Approximate values from a learned model:

## MnCu6Zn (P4/mmm)
ML-r2SCAN meta-GGA results
maximum spin moment within an atomic sphere: 3.96 μB

## NpScTi3Mn3O12 (P213)
ML-r2SCAN+U results
maximum spin moment within an atomic sphere: 4.19 μB

## Rb3LaCe2O6 (C2/m)
ML-r2SCAN+rVV10 results
maximum spin moment within an atomic sphere: 0.91 μB

## Sr2CaNiO6 (P21/c)
ML-r2SCAN meta-GGA results
maximum spin moment within an atomic sphere: 0.91 μB

## SrNiSn2 (R-3m)
ML-r2SCAN meta-GGA results
maximum spin moment within an atomic sphere: 0.40 μB

## Mg3Co2Ga3 (R-3m)
ML-r2SCAN meta-GGA results
maximum spin moment within an atomic sphere: 1.08 μB

## Ca2MgCo6Sb6 (P-1)
ML-r2SCAN+rVV10 results
maximum spin moment within an atomic sphere: 1.15 μB

## Br3CrF8 (C222)
ML-r2SCAN+U results
maximum spin moment within an atomic sphere: 2.15 μB

## Gd2Co7CuN4 (P4/nmm)
ML-r2SCAN meta-GGA results
maximum spin moment within an atomic sphere: 6.93 μB

## Y3Co7Ge2 (R-3m)
ML-r2SCAN meta-GGA results
maximum spin moment within an atomic sphere: 1.75 μB

## GaFePdS4 (P-6m2)
ML-r2SCAN meta-GGA results
maximum spin moment within an atomic sphere: 3.13 μB

## Hf5FeNi4 (P4/mmm)
ML-r2SCAN meta-GGA results
maximum spin moment within an atomic sphere: 1.48 μB

## MnNiRuO6 (P-31c)
ML-r2SCAN+U results
maximum spin moment within an atomic sphere: 2.59 μB

## Y8IrPd2 (C2/m)
ML-r2SCAN meta-GGA results
maximum spin moment within an atomic sphere: 0.14 μB

## Cr2AuC (P63/mmc)
ML-r2SCAN meta-GGA results
maximum spin moment within an atomic sphere: 2.14 μB

## BaCd2CuIr2S8 (I-42m)
ML-r2SCAN meta-GGA results
maximum spin moment within an atomic sphere: 0.33 μB